compound, space group, theory, elastic shear modulus [GPa]
Mn3Cr12Ag4Se27, R3m, ML-DFT-r2SCAN, 21
SSn4Te3, #216, ML-r2SCAN+rVV10, 17
Mg3Hg3B6Ir8, I4mm, ML-DFT-r2SCAN, 67
DyAlAg, P-62m, ML-DFT-r2SCAN, 40
AgCs2O4V, #70, ML-r2SCAN+rVV10, 11
MgSi3, #166, ML-DFT-r2SCAN, 40
O5S4Se15W12, #14, ML-r2SCAN+rVV10, 35
BaZn2P2, P-3m1, ML-DFT-r2SCAN, 40
Sc8Sb4S3, C2/m, ML-DFT-PBEsol, 46
MgMnZr2, #123, ML-DFT-r2SCAN, 38
Ag2AuBa4, #12, ML-DFT-r2SCAN, 8
Ge7Si25, P1, ML-DFT-r2SCAN, 66
ORuZn6, #2, ML-DFT-r2SCAN, 42
As5Ba2KMg2Mn3, #129, ML-r2SCAN+rVV10, 27
Al3C2N, #156, ML-DFT-r2SCAN, 106
Cl2F4I3K2LiO6, #29, ML-DFT-r2SCAN, 9
PdPtSn2Ti2, #6, ML-DFT-r2SCAN, 56
Al2Pt9Rh, #123, ML-DFT-r2SCAN, 86
As6Ca3Hf2Ti, #12, ML-DFT-r2SCAN, 52
S2Ta5, #139, ML-DFT-r2SCAN, 46
MoN2Zn, #33, ML-DFT-r2SCAN, 57
CaHfO8RuS, #15, ML-r2SCAN+U, 53
LaSe2, #129, ML-r2SCAN+rVV10, 38
Cu3OPbTe2, #166, ML-DFT-r2SCAN, 19
F8Pb2Zr, #122, ML-DFT-r2SCAN, 20
AsCSc2, #194, ML-DFT-r2SCAN, 68
BaPdZn11, #12, ML-DFT-r2SCAN, 31
CuNi2V, #225, ML-DFT-r2SCAN, 66
LiSe4Ti2, #12, ML-DFT-r2SCAN, 29
MoNb2Te4, #8, ML-r2SCAN+rVV10, 40
Ga12Fe2MoC, Cmmm, ML-DFT-r2SCAN, 60
H3InO6Sc2, #58, ML-DFT-r2SCAN, 52